amorphous 39P2O5–37In2O3–24B2O3 (mol%) by ML-r2SCAN+rVV10 (remark: a learned potential made the glass) => volumetric mass density 4.00 g/cc
amorphous Co54B19Zr27 by ML-DFT-r2SCAN (remark: a learned potential made the glass) => volumetric mass density 7.63 g/cc
amorphous Sb21Al10Ge14Te55 by ML-r2SCAN+rVV10 (remark: a learned potential made the glass) => volumetric mass density 5.45 g/cc
amorphous Ge33Te32Se35 by ML-r2SCAN+rVV10 (remark: a learned potential made the glass) => volumetric mass density 4.82 g/cc
amorphous 49.3Al2O3–37.3WO3–13.4TiO2 (mol%) by ML-r2SCAN+rVV10 (remark: a learned potential made the glass) => volumetric mass density 4.44 g/cc
amorphous 51.8ZnO–26.9GeO2–17.6WO3–3.6Ga2O3 (mol%) by ML-r2SCAN+rVV10 (remark: a learned potential made the glass) => volumetric mass density 5.47 g/cc
amorphous W27Co26P40Si7 by ML-DFT-r2SCAN (remark: a learned potential made the glass) => volumetric mass density 9.81 g/cc
amorphous Si68Sr32 oxynitride with 30% N by ML-r2SCAN+rVV10 (remark: a learned potential made the glass) => volumetric mass density 3.33 g/cc
amorphous Ga65Zn26W9 oxide by ML-r2SCAN+rVV10 (remark: a learned potential made the glass) => volumetric mass density 5.50 g/cc
amorphous Co35Ni57Y8 by ML-DFT-r2SCAN (remark: a learned potential made the glass) => volumetric mass density 8.39 g/cc
amorphous Ge0.71B0.29O0.796N0.706 by ML-r2SCAN+rVV10 (remark: a learned potential made the glass) => volumetric mass density 3.86 g/cc
amorphous Si34Al66 by ML-r2SCAN+rVV10 (remark: a learned potential made the glass) => volumetric mass density 3.39 g/cc